{"formula": "Na2SnGeCl6", "sg": "R3", "xc": "ML-HSE06", "estimated energy band gap [eV]": 4.34}